Machine-learning estimates for materials that may not exist (not calculations).

Compound; Symmetry; Case; Method; Remark; Result
orthorhombic GaNiCr2Ge5; #38; -; ML-r²SCAN; -; Drude plasma frequency 2.3 eV
orthorhombic SnLi2; #20; (110) surface; ML-r²SCAN; -; γ_surf 0.5 J m-2
tetragonal Sc3B2; #127; (201) surface; ML-GGA-PBEsol; -; γ_surf 1.6 J m-2
ZrIBr; Pnnm; -; ML-r²SCAN and r²SCAN+rVV10; -; ε(0) 11
orthorhombic GaScBa2O5; #74; temperature: 300; ML-r²SCAN; -; direction-averaged phonon thermal conductivity of the isotopically pure crystal at 300 K from the Boltzmann transport equation with r2SCAN 2.9 W/(m·K)
La2Zr2O7 (110) [Fd-3m] on an InTaO4 (110) [P2/c] substrate; -; -; ML-r²SCAN+rVV10 with HSE06 band edges; -; valence-band offset (film minus the substrate) 0.4 eV
a-SiO2/a-HfO2 interface with SnO_x interlayer; -; -; ML-r²SCAN; "a learned potential made the glass; this method failed a lab check; the HfO2 is largely crystalline"; change in threshold voltage -0.02 V
non-crystalline As31Ge10Se59; -; -; ML-HSE06; a learned potential made the glass; predicted gap without tail states 2.3 eV
CdS (110) [F-43m] on a CuCl (100) [F-43m] substrate; -; -; ML-r²SCAN+rVV10 with HSE06 band edges; -; valence-band offset (film minus the substrate) -1.0 eV
Pt3Rh on an Al2O3 substrate; -; -; ML-r²SCAN; a learned potential made the glass; W_sep (unrelaxed) 1.2 J m-2
YNbO4 (010) [C2/c] with a Mo2C (101) [Pbcn] overlayer; -; -; ML-r²SCAN+rVV10 with HSE06 band edges; this method failed a lab check; n-SBH 0.7 eV
orthorhombic Sc2NiO4; #62; (101) surface; ML-r²SCAN; -; ionization energy 5.0 eV
crystalline CuW on a HfO2 substrate; -; -; ML-r²SCAN; "a learned potential made the glass; this method failed a lab check"; effective work function of the metal on the dielectric 4.0 eV
amorphous Ge31Sb5Te64; -; -; an ML model of a learned potential; -; volumetric mass density 5.5 g cm⁻³
orthorhombic Ru2O3; #65; -; ML-r²SCAN; -; Drude plasma frequency 3.4 eV
cubic Ru3SmN; #221; (100) surface; ML-r²SCAN; -; γ_surf 2.0 J m-2